Mo(110) on CaMoO4(112) (scheelite structure) was studied in ML-r2SCAN+rVV10 with HSE06 band edges, where its electron Schottky barrier equals 0.60 eV.
CoAl (110) on a ZnTiO3 (0001) substrate was studied in ML-r2SCAN+rVV10 with HSE06 band edges, where its electron Schottky barrier equals 1.64 eV.
Ni (001) on a SrO (001) substrate was studied in ML-r2SCAN+rVV10 with HSE06 band edges, where its electron Schottky barrier equals 2.12 eV.
Within ML-r2SCAN+rVV10 with HSE06 band edges, Na(110) on LaInO3(001) (orthorhombic perovskite structure) is found to have an electron Schottky barrier of 0.92 eV.